Machine-learning estimates, not calculations

formula; case; theory; binding energy (attraction positive) for Sb_Si(+1) + Sc_Si(-1) → Sb_Si–Sc_Si(0) [eV]
4H-SiC; complex of Sb occupying one Si site and Sc substituting for Si at nearest-neighbour separation; ML-predicted HSE06; 0.34